Estimates for ideal, clean interfaces

CoSn2 (101) [I4/mcm]/YH2 (111) [Fm-3m] by ML-estimated r2SCAN+rVV10 → interface separation energy 1.51 J/m2
Sm2O2S (0001) [P-3m1]/CdGeAs2 (110) [I-42d] by ML-estimated r2SCAN+rVV10 → interface separation energy 0.7 J/m2
AuSn (0001) [P63/mmc]/RbLaS2 (0001) [R-3m] by ML-estimated r2SCAN+rVV10 (remark: this method failed a lab check: work of separation) → interface separation energy 0.87 J/m2
P42/mnm MoO2(100) on Pnnm CaCl2(010) by ML-estimated r2SCAN+rVV10 (remark: this method failed a lab check: work of separation) → interface separation energy 0.61 J/m2
LaScO3 (100) [Pnma]/Co3O4 (110) [Fd-3m] by ML-estimated r2SCAN+rVV10 → interface separation energy 2.63 J/m2
YbSi2 (10-11) [P6/mmm]/YNiSb (110) [F-43m] by ML-estimated r2SCAN+rVV10 (remark: this method failed a lab check: work of separation) → interface separation energy 1.78 J/m2
P-3m1 BaMg2Bi2(10-11) on Fdd2 Sr3As4(010) by ML-estimated r2SCAN+rVV10 → interface separation energy 0.61 J/m2
RuAl (110) [Pm-3m]/Pt2Ge3 (100) [Pnma] by ML-estimated r2SCAN+rVV10 → interface separation energy 3.24 J/m2
Pm-3m YAg(111) on Pnma TiB(001) by ML-estimated r2SCAN+rVV10 → interface separation energy 2.9 J/m2
Ti3O (0001) [P-31c]/FeNi3 (111) [Pm-3m] by ML-estimated r2SCAN+rVV10 → interface separation energy 5.43 J/m2
SrSn2As2 (0001) [R-3m]/TaO2 (101) [P42/mnm] by ML-estimated r2SCAN+rVV10 → interface separation energy 0.63 J/m2
RhSi (100) [P213]/Ta4N5 (001) [I4/m] by ML-estimated r2SCAN+rVV10 → interface separation energy 2.15 J/m2
MoSi2 (101) [I4/mmm]/KBr (110) [Fm-3m] by ML-estimated r2SCAN+rVV10 (remark: this method failed a lab check: work of separation) → interface separation energy 0.38 J/m2
HfN (100) [Fm-3m]/WP2 (021) [Cmc21] by ML-estimated r2SCAN+rVV10 → interface separation energy 2.53 J/m2
P-3m1 Sc2C(01-11) on P63/mmc MnTe(10-10) by ML-estimated r2SCAN+rVV10 (remark: this method failed a lab check: work of separation) → interface separation energy 1.36 J/m2
Sn (110) [I41/amd]/NbN (10-11) [P-6m2] by ML-estimated r2SCAN+rVV10 → interface separation energy 2.74 J/m2
Be (10-11) [P63/mmc]/Ti (10-11) [P63/mmc] by ML-estimated r2SCAN+rVV10 → interface separation energy 3.96 J/m2
Cu3TaSe4 (100) [P-43m]/Ba2NF (10-14) [R-3m] by ML-estimated r2SCAN+rVV10 → interface separation energy 1.3 J/m2
I4/mcm AgAuF4(110) on Cc Cu2GeSe3(010) by ML-estimated r2SCAN+rVV10 → interface separation energy 0.68 J/m2
Rh2P (111) [Fm-3m]/TaAs2 (20-1) [C2/m] by ML-estimated r2SCAN+rVV10 → interface separation energy 2.25 J/m2
NbSe2 (0001) [P63/mmc]/CdS (110) [F-43m] by ML-estimated r2SCAN+rVV10 (remark: this method failed a lab check: work of separation) → interface separation energy 0.3 J/m2
KNO3 (11-20) [R3m]/KSnAs (10-10) [P63mc] by ML-estimated r2SCAN+rVV10 → interface separation energy 0.4 J/m2
Rh2P (100) [Fm-3m]/CuAl2 (101) [I4/mcm] by ML-estimated r2SCAN+rVV10 → interface separation energy 4.59 J/m2
Fm-3m Rh(111) on F-43m BAs(111)A by ML-estimated r2SCAN+rVV10 (remark: this method failed a lab check: work of separation) → interface separation energy 3.84 J/m2
P21/c MoO2(10-1) on P-3m1 Ta2C(10-10) by ML-estimated r2SCAN+rVV10 → interface separation energy 4.67 J/m2
GaSb (110) [F-43m]/CuInS2 (101) [I-42d] by ML-estimated r2SCAN+rVV10 → interface separation energy 0.74 J/m2
Nb3Te (111) [Pm-3n]/IrGe4 (10-10) [P3121] by ML-estimated r2SCAN+rVV10 → interface separation energy 3.46 J/m2
Im-3m Na(111) on Fd-3m ZnGa2O4(111) by ML-estimated r2SCAN+rVV10 (remark: this method failed a lab check: work of separation) → interface separation energy 2.45 J/m2
ScAs (100) [Fm-3m]/BaO (100) [Fm-3m] by ML-estimated r2SCAN+rVV10 (remark: this method failed a lab check: work of separation) → interface separation energy 1.27 J/m2
P63/mmc C(0001) on P63/mmc SrAgP(0001) by ML-estimated r2SCAN+rVV10 (remark: this method failed a lab check: work of separation) → interface separation energy 0.77 J/m2
R-3m Sb2Te2Se(0001) on P42/nmc ZrO2(101) by ML-estimated r2SCAN+rVV10 → interface separation energy 0.34 J/m2
TiSe (10-10) [P63/mmc]/K (110) [Im-3m] by ML-estimated r2SCAN+rVV10 → interface separation energy 0.62 J/m2